Rough figures, taken from calculations and perturbed at random

{"formula": "alpha-Al2O3", "sg": "R-3c", "case": "F on O's site next to Y on Al's site", "xc": "approximate HSE06", "remark": "some electrons of F_O–Y_Al(-2) may be the host's own", "-1/-2 ionization level above the VBM [eV]": 7.4}